| Compound | Symmetry | Functional | Valence spin splitting coefficient α [eV Å] |
|---|---|---|---|
| C6H8SrN6O8 | P1, no. 1 | ML-r2SCAN with spin–orbit coupling | 0.0586 |
| Sc4Zr3Se12 | Pmma | ML-r2SCAN with spin–orbit coupling | 0.0000 |